Estimated by a model fitted to DFT

the I4/mcm Cr5B3(001)/P6_3/mmc Ru(10-10) interface was studied in ML-r2SCAN+rVV10, where its work of separation equals 6.29 J/m².

Within ML-r2SCAN+rVV10, the Fd-3m ScNi2(111)/I4/mmm In(101) interface is found to have a work of separation of 2.67 J/m².

Within ML-r2SCAN+rVV10, the Fm-3m GdSb(100)/Pnma CaSc2O4(001) interface (remark: this method failed a lab check: work of separation) is found to have a work of separation of 1.28 J/m².

Within ML-r2SCAN+rVV10, an Ag(001)/RuO2(101) stack (remark: this method has passed no lab check, and failed one on pairs that react) is found to have a work of separation of 1.4 J/m².

Within ML-r2SCAN+rVV10, the P2_1/c NdS2(010)/I4mm BaSrTi2O6(110) [perovskite (100)] interface is found to have a work of separation of 1.14 J/m².

P63/mmc Mg(0001) on Pm-3m SrHg(111) was studied in ML-r2SCAN+rVV10, where its work of separation equals 1.28 J/m².

Within ML-r2SCAN+rVV10, the Fm-3m DyH2(111)/Fm-3m Rb2PbCl6(111) interface (remark: this method failed a lab check: work of separation) is found to have a work of separation of 2.02 J/m².

the P4/mmm FePd(001)/P4/nmm BiOCl(001) interface was studied in ML-r2SCAN+rVV10 (remark: this method failed a lab check: work of separation), where its work of separation equals 1.08 J/m².